Estimated by a model fitted to DFT

Formula & Space group & Case & Functional & Remark & Result \\
\hline
HfSiO4 & I41/amd, No. 141 & barium-titanium pair (BaSi–TiHf) & ML-predicted HSE & shallow levels aren't counted & transition level above valence band (-1/-2) 2.68 eV \\
ZB GaAs & - & molybdenum-vacancy pair (MoGa–VAs) & ML-HSE & - & binding energy (positive if they attract) (Fermi level at the conduction band's bottom) 1.24 eV \\
InGaZnO4 & P2/m, No. 10 & titanium-fluorine pair (Ti_Zn–F_i), an ordered alloy & ML-HSE & - & binding energy (positive if they attract) (Fermi level at mid-gap) 0.95 eV \\
fluorite CaF2 & - & carbon-chromium pair (C_F–Cr_i) & ML-estimated HSE & shallow levels aren't counted & transition level above valence band (+3/+2) 3.35 eV \\
wurtzite BeO & P63mc, No. 186 & fluorine-titanium pair (FO–TiBe) & surrogate HSE & - & binding energy (positive if they attract) (F_O(+1) + Ti_Be(+2) → F_O–Ti_Be(+3)) -1.72 eV \\
bixbyite In2O3 & - & carbon-copper pair (C_O–Cu_i) & surrogate HSE & shallow levels aren't counted & transition level above valence band (+7/+5) 0.83 eV \\
monoclinic HfO2 & P21/c, No. 14 & phosphorus-rhenium pair (PO–ReHf) & ML-estimated HSE & - & binding energy (positive if they attract) (P_O(+1) + Re_Hf(+1) → P_O–Re_Hf(+2)) 1.64 eV \\
wurtzite ZnO & - & molybdenum-titanium pair (MoZn–TiZn) & ML-predicted HSE & - & binding energy (positive if they attract) (Fermi level at the conduction band's bottom) 0.02 eV \\
β-Ga2O3 & C2/m, No. 12 & calcium-carbon pair (Ca_Ga–C_i) & ML-estimated HSE & shallow levels aren't counted & transition level above valence band (+1/0) 2.79 eV \\
MgO & Fm-3m & Al on Mg's site next to C on Mg's site & ML-HSE & shallow levels aren't counted & transition level above valence band (+1/0) 5.06 eV \\
4H-SiC & - & gallium-cobalt pair (Ga_C–Co_i) & ML-estimated HSE & - & binding energy (positive if they attract) (Ga_C(-1) + Co_i(+1) → Ga_C–Co_i(0)) 0.96 eV \\
C & Fd-3m & In on C's site next to Sn on C's site & ML-HSE & - & binding energy (positive if they attract) (In_C(+1) + Sn_C(0) + h⁺ → In_C–Sn_C(+2)) 2.64 eV \\
hexagonal GaN & - & iron-sodium pair (FeGa–NaGa) & ML-predicted HSE & shallow levels aren't counted & transition level above valence band (-1/-2) 1.32 eV \\
2H-AlN & - & silicon-tantalum pair (SiAl–TaAl) & ML-predicted HSE & - & binding energy (positive if they attract) (Si_Al(+1) + Ta_Al(-2) → Si_Al–Ta_Al(-1)) 1.46 eV \\
zinc-blende InP & - & chlorine-antimony pair (ClP–SbIn) & ML-estimated HSE & - & binding energy (positive if they attract) (Cl_P(+2) + Sb_In(+1) → Cl_P–Sb_In(+3)) -0.53 eV \\
rhombohedral LaAlO3 & R-3c & Be on Al's site next to Lu on La's site & ML-estimated HSE & shallow levels aren't counted & transition level above valence band (+1/0) 0.59 eV \\
rock-salt TiC & - & oxygen–vacancy pair moving on the carbon sublattice & ML-predicted r²SCAN & - & migration barrier 4.09 eV \\
cubic Sc2O3 & - & silicon-zinc pair (SiO–ZnSc) & ML-estimated HSE & - & binding energy (positive if they attract) (Si_O(+4) + Zn_Sc(-1) → Si_O–Zn_Sc(+3)) 3.29 eV \\
GeO2 & P3121 & Se migration by the interstitial mechanism, α-quartz, charge +2 & ML-r²SCAN & - & migration barrier 1.05 eV \\
m-ZrO2 & - & chlorine-manganese pair (Cl_O–Mn_i) & ML-HSE & shallow levels aren't counted & transition level above valence band (+5/+4) 1.11 eV \\
α-Al2O3 & R-3c, No. 167 & tin-nickel pair (Sn_Al–Ni_i) & estimated HSE & - & binding energy (positive if they attract) (Fermi level at mid-gap) 0.21 eV \\
2H-MoS2 & P63/mmc, No. 194 & arsenic-hydrogen pair (As_S–H_i) & estimated HSE & - & binding energy (positive if they attract) (Fermi level at the conduction band's bottom) 0.63 eV \\
anatase TiO2 & - & iron-scandium pair (FeTi–ScTi) & estimated HSE & - & binding energy (positive if they attract) (between neutral defects) 0.49 eV \\
β-Si3N4 & P63/m, No. 176 & aluminum-calcium pair (AlSi–CaSi) & ML-HSE & - & binding energy (positive if they attract) (Al_Si(-1) + Ca_Si(-2) → Al_Si–Ca_Si(-3)) -1.31 eV \\
c-Si & - & silver-carbon pair (AgSi–CSi) & ML-estimated HSE & - & binding energy (positive if they attract) (between neutral defects) 0.77 eV \\
rhombohedral LiTaO3 & - & bromine diffusing interstitially, singly positive & estimated r²SCAN & - & migration barrier 1.15 eV \\
bulk 2H-WSe2 & - & phosphorus diffusing interstitially, singly negative & surrogate r²SCAN & - & migration barrier 1.2 eV \\
α-Ge & - & lithium-nitrogen pair (Li_i–N_i) & ML-predicted HSE & - & binding energy (positive if they attract) (between neutral defects) 1.25 eV \\
zinc-blende AlAs & - & phosphorus–vacancy pair moving on the arsenic sublattice, singly negative & ML-r²SCAN & - & migration barrier 2.49 eV \\
alpha-quartz SiO2 & P3221, No. 154 & vacancy-sodium pair (V_Si–Na_i) & ML-HSE & - & binding energy (positive if they attract) (v_Si(0) + Na_i(+1) → v_Si–Na_i(+1)) 0.27 eV \\